Estimates, from a fitted model

Columns: ML-estimated electron affinity [electronvolts]; ML-estimated band gap [eV]; ML-estimated polycrystalline bulk modulus [GPa]; ML-estimated polycrystalline Young's modulus [GPa]
Zn₀.₉O₁.₁As₂: 3.9 1.6 52 69
SeS2: 3.8 2.2 11 18.9
AuB₂H₄N₃O₂: 3.9 2.9 23 33.1
F: 4.4 6.1 4.0 8.9
CaH₅I₃N₂Sn: 3.0 2.5 14 20.1
SiH₆CNCl₃: 1.9 5.9 9 11.8
AgBaCo₃S₆: 3.8 0.50 69 79
Zn₀.₄₇Sn₁.₅₃N₂: 4.2 1.3 130 167
Br₄C₄CoHgO₄: 3.8 2.9 12 16.7
CuC₀.₉₉Al₀.₀₁SNI₀.₀₁ (#160): 2.3 3.8 40 41.5
SnH₅CN₂F₃: 2.6 4.5 15 19.4
SnH₅CCl₃N₂: 3.4 3.4 11 14.9
BiSeSi: 4.1 0.77 30 37.9
Zn₁.₀₆Sn₀.₉₄N₂: 4.6 1.3 140 181
Ho₆LuNaS₁₁: 3.3 2.5 75 83
Te0.86Se0.14: 4.8 0.51 20 40.9